Estimates, from a fitted model

Columns: ML-estimated Debye θ [K]; ML-estimated enthalpy of formation from the elements [eV/atom]
Sr2CuW0.87Se0.13O6 [I4/m], 362 -2.47
GdCu3Ru4O12, 477 -1.38
SrPt2Sb, 189 -0.82
BiTePt, 190 -0.35
ErSb12Ru4, 263 -0.33
AsAu2, 166 0.06
Sc0.3Lu0.7AuSn [F-43m], 263 -0.85
Si3Y2Pd, 394 -0.94
Cl0.05Nb0.95 [Im-3m], 269 -0.09
Cr0.78Ru0.22 [Pm-3n], 488 0.06
BaAg2SnS2Te2, 158 -0.76
Li2PbY2, 240 -0.49
NaH5AuC, 209 -0.05
ZrIrP [Pnma], 389 -1.28
TaSiNi2, 287 -0.54
CaV2As2 [I4/mmm], 308 -0.78